ML estimates for real and hypothetical materials:

According to ML-r2SCAN+rVV10, the (010) surface of Be2InAsTe2 (Cc) has an E$_{vac}$ − E$_{VBM}$ of 5.32 eV.
According to ML-r2SCAN+rVV10 with HSE06 band edges, cubic ZnTe (100) with a tetragonal VNi$_3$ (101) overlayer (remark: this method failed a lab check) has a φ$_{Bn}$ of 1.41 eV.
At the ML-r²SCAN level, U$_2$RbSe$_4$ (P4$_2$/mcm, tetragonal) shows a shear modulus μ of 18.6 GPa.
According to ML-r²SCAN, MgMo2O7 (R-3) has a heat of formation of -2.29 eV/atom.
According to ML-r2SCAN with hybrid band edges, a-SrO$_{0.86}$N$_{0.1}$ on top of 4H-SiC (remark: a learned potential made the glass; this method failed a lab check) has a conduction band offset (CBO, barrier for electrons) of -0.98 eV.
According to ML-r²SCAN, Al$_3$GaCa$_3$ (C2/m, monoclinic) has a plasma frequency of 2.96 eV.
According to ML-r²SCAN, Mg3Ga6Co9PdPt2 (Cmmm) has a B$_0$ of 148 GPa.
According to ML-r2SCAN+rVV10 with HSE06 band edges, an Au (001)/quartz-structured GeO$_2$ (0001) stack has a φ$_{Bn}$ of 0.61 eV.
According to ML-HSE, a neutral missing O atom ($\mathrm{v_{O}}$) in HfIn$_2$O$_5$ (C2/c, monoclinic) (at the O-rich extreme) has a defect formation energy of 4.26 eV.
At the ML-r²SCAN level, ZnTi$_6$C$_4$ (Cmcm, orthorhombic) shows a heat of formation of -0.84 eV/atom.
According to ML-r2SCAN+rVV10, F-43m GaSb(110) on P-3m1 MgBr2(0001) (remark: this method failed a lab check) has an ideal work of separation (W$_{sep}$) of 0.17 J/m².
According to ML-r²SCAN, crystalline Ta$_3$Zn in contact with a-ZrO$_2$ (remark: a learned potential made the glass; this method failed a lab check) has an eWF of 3.67 eV.